Estimates, from a fitted model

Columns: ML-estimated lattice parameter a [Å]; ML-estimated heat conductivity [W m⁻¹ K⁻¹]; ML-estimated melting point [K]
I4̄2m SrAl₂Ge₄Ir₄: 7.33, 3.2, 1700
P6/mmm Mo₀.₆₉W₀.₃₁Si₂: 3.500, 26, 2300
P6₃/mcm Eu₅AlSn₃: 9.44, 1.1, 1400
Pm3̄m TaClS₂: 4.924, 3.6, 1100
P4/nbm La₂Al₁₂Cu: 8.31, 26, 1300
R3c LiNb₀.₆₅Ta₀.₃₅O₃: 5.224, 3.7, 1600
R3̄m Cs₄BeAs₂: 6.309, 0.69, 860
R3̄ LiMnC₃O₃: 7.14, 3.9, 1000
P4₂/mnm YbPd₄P₂: 8.67, 10, 1400
P4/nmm Gd0.95Sm0.05NbSn: 4.915, 9, 1900
P4₂/mnm Lu₂Al₁₄B: 9.90, 31, 1200
R32 EuY₃B₄O₁₂: 9.96, 5.3, 1900
I4₁/amd LaInSi₂: 4.315, 18, 1400
P4₂/mcm Cs₂HfAg₂S₄: 6.162, 0.61, 1300
P6₃/mmc Ti₄AlC₃: 2.986, 34, 2600
P6₃/mmc Zr₂Al₀.₂₄Sn₀.₇₆C: 3.384, 21, 2300
P63/mmc GaFeRu: 3.947, 13, 1500
Pm-3n Mn3Pb: 5.439, 3.2, 1200
P63 Tb6CdGe2Se14: 10.10, 0.72, 1400
Fm3̄c RbGa₁₃: 10.43, 24, 590
P3 Ba₄O₉P₃: 8.13, 2.3, 1600
P63mc Li0.4H0.6Tl3Mo2O8: 8.06, 0.8, 830
P6̄ Ca₅MnSn₀.₂Si₈.₈Pb₉O₃₃: 10.39, 1.6, 1400
F4̄3m AgInCr₄Te₈: 11.40, 1.3, 1200